These calculated values have been blurred a little, so none is exact

At the approximate HSE06 hybrid DFT level, the hydrogen-tin pair (H<sub>i</sub>–Sn<sub>Si</sub>) in low quartz (silicon(IV) oxide) shows an ε(0/1−) − E<sub>v</sub> of 4.39 eV.

According to approximate HSE06 hybrid DFT, W on Hf's site next to interstitial O in monoclinic HfO2 (P21/c) has an ε(0/1−) − E<sub>v</sub> of 3.11 eV.

According to approximate HSE06 hybrid DFT, La on Zr's site next to Mg on Zr's site in monoclinic ZrO2 (P21/c) (remark: the host may rearrange around La_Zr–Mg_Zr(-1)) has an ε(1−/3−) − E<sub>v</sub> of 1.59 eV.

According to approximate HSE06 hybrid DFT, the boron-boron pair (B<sub>Si</sub>–B<sub>Si</sub>) in 4H-carborundum has an ε(0/1−) − E<sub>v</sub> of 0.69 eV.

According to approximate HSE06 hybrid DFT, the silicon-sulfur pair (Si<sub>Ge</sub>–S<sub>Ge</sub>) in germanium has an ε(2+/1+) − E<sub>v</sub> of 0.3 eV.

At the approximate HSE06 hybrid DFT level, the yttrium-carbon pair (Y<sub>Al</sub>–C<sub>O</sub>) in sapphire (aluminum(III) oxide) (remark: the host may rearrange around C_O–Y_Al(+2)) shows an ε(3+/2+) − E<sub>v</sub> of 2.45 eV.

At the approximate HSE06 hybrid DFT level, gold on a lattice site (Au<sub>Si</sub>) in elemental silicon shows an ε(1+/0) − E<sub>v</sub> of 0.45 eV.

According to approximate HSE06 hybrid DFT, the nitrogen-gallium pair (N<sub>O</sub>–Ga<sub>Mg</sub>) in magnesium monoxide (remark: Ga_Mg–N_O(+4) may not be converged) has an ε(4+/2+) − E<sub>v</sub> of 0.49 eV.

At the approximate HSE06 hybrid DFT level, the yttrium-beryllium pair (Y<sub>Al</sub>–Be<sub>Al</sub>) in aluminium nitride (remark: the host may rearrange around Be_Al–Y_Al(+1)) shows an ε(1+/0) − E<sub>v</sub> of 0.1 eV.

According to approximate HSE06 hybrid DFT, the hydrogen-nitrogen pair (H<sub>i</sub>–N<sub>O</sub>) in rutile tin(IV) oxide has an ε(2+/1+) − E<sub>v</sub> of 0.71 eV.

At the approximate HSE06 hybrid DFT level, Mg on Hf's site next to a vacancy of O in HfZrO4 (Pc) (an ordered alloy) (remark: the host may rearrange around Mg_Hf–v_O(+2); a lower state of Mg_Hf–v_O(+2) may be missing) shows an ε(2+/0) − E<sub>v</sub> of 1.25 eV.

At the approximate HSE06 hybrid DFT level, the vacancy-potassium pair (V<sub>O</sub>–K<sub>Sn</sub>) in tetragonal tin(II) oxide (remark: at or just beyond a band edge in HSE06) shows an ε(1+/1−) − E<sub>v</sub> of 0.07 eV.

At the approximate HSE06 hybrid DFT level, the silicon-carbon pair (Si<sub>B</sub>–C<sub>B</sub>) in hexagonal boron nitride shows an ε(1+/0) − E<sub>v</sub> of 2.81 eV.

At the approximate HSE06 hybrid DFT level, the zinc-magnesium pair (Zn<sub>Ga</sub>–Mg<sub>Ga</sub>) in β-gallium sesquioxide (remark: the host may rearrange around Mg_Ga–Zn_Ga(+1)) shows an ε(1+/0) − E<sub>v</sub> of 1.01 eV.

At the approximate HSE06 hybrid DFT level, the divacancy (V<sub>C</sub>–V<sub>C</sub>) in carbon (Fd-3m, No. 227) shows an ε(0/1−) − E<sub>v</sub> of 2.32 eV.

At the approximate HSE06 hybrid DFT level, the niobium-nitrogen pair (Nb<sub>W</sub>–N<sub>S</sub>) in tungstenite (tungsten(IV) sulfide) (P6<sub>3</sub>/mmc, No. 194) shows an ε(1−/2−) − E<sub>v</sub> of 0.33 eV.

According to approximate HSE06 hybrid DFT, the hydrogen-manganese pair (H<sub>i</sub>–Mn<sub>Ga</sub>) in gallium mononitride (remark: at or just beyond a band edge in HSE06) has an ε(0/1−) − E<sub>v</sub> of 3.49 eV.

At the approximate HSE06 hybrid DFT level, the tellurium-sulfur pair (Te<sub>P</sub>–S<sub>P</sub>) in gallium monophosphide (remark: the host may rearrange around S_P–Te_P(0)) shows an ε(2+/0) − E<sub>v</sub> of 1.76 eV.

At the approximate HSE06 hybrid DFT level, the zinc-zinc pair (Zn<sub>In</sub>–Zn<sub>In</sub>) in cubic diindium trioxide (remark: the host may rearrange around Zn_In–Zn_In(+1)) shows an ε(1+/0) − E<sub>v</sub> of 0.61 eV.

At the approximate HSE06 hybrid DFT level, the oxygen-hafnium pair (O<sub>i</sub>–Hf<sub>Y</sub>) in cubic yttrium sesquioxide shows an ε(1−/2−) − E<sub>v</sub> of 5.3 eV.